Compound  Functional  Remark  Work per unit area to separate the interface into two free surfaces [J/m²]
tetragonal Ta<sub>4</sub>N<sub>5</sub>(001)/orthorhombic ScAlN<sub>2</sub>(100) [wurtzite (11-20)], lattice match 2  ML-r²SCAN+rVV10  this method failed a lab check  2.10
cubic scandium trialuminide (100)/tetragonal AlInAs<sub>2</sub>(001) [zincblende (100)]  ML-r²SCAN+rVV10  this method failed a lab check  1.42